Surrogate-model predictions

When a fcc Cu(100)/cubic MnS(100) junction is calculated with ML-predicted r2SCAN+rVV10 (remark: this method failed a lab check: work of separation), the interfacial work of separation is 1.39 J m⁻². When a cubic BaF2(110)/trigonal Nd2O2S(0001) junction is calculated with ML-predicted r2SCAN+rVV10, the interfacial work of separation is 0.62 J m⁻².